Machine-learning estimates, not calculations

## TaSb$_{2}$(20$\bar{1}$) (C2/m)/YRh$_{2}$(110) (Fd$\bar{3}$m) stack
estimated r2SCAN+rVV10 results
work of separation W$_{sep}$: 2.97 J m-2